Properties predicted by machine learning for known or invented materials (not calculations):

Compound	Symmetry	System	Method	Remark	Result
rhombohedral AlCd₄Si₂	R3̄m	-	ML-r²SCAN+rVV10	-	shear modulus 18.8 GPa
trigonal K₃LiO₈Se₂	P3̄m1	-	ML-r2SCAN	-	electron effective mass m* 0.60 m0
monoclinic Se₈Sn₂Zr₃	C2/m	Al substituting for Zr (Al_{Zr})	ML-HSE06	further charges may be stable	(0/-1) defect level above the top of the valence band 0.00 eV
cubic InN₄Ta₃	Pm3̄m	-	ML-r2SCAN	-	shear modulus 65 GPa